Machine-learning estimates (not calculations)

Crystal	Symmetry	Case	Theory	Diffusion energy barrier [eV]
Sr15Sn3Sb4O31	Cc	Sr migration by the interstitial mechanism, charge: 2, path: the easiest	ML-HSE06 on a learned potential's paths	0.96
AgMg<sub>2</sub>AlTe<sub>4</sub>	I-42m	migration of the silver vacancy, ion charge: 1, path: the easiest	ML-r²SCAN+rVV10 on a learned potential's paths	1.03
Sr<sub>5</sub>(SbSe<sub>4</sub>)<sub>3</sub>F	P6<sub>3</sub>/m	migration of the fluorine vacancy, ion charge: -1, path: the easiest	ML-HSE06 on a learned potential's paths	1.11
Ag<sub>2</sub>AlGaS<sub>4</sub>	I-4	migration of the silver vacancy, ion charge: 1, path: the easiest	ML-r²SCAN on a learned potential's paths	0.56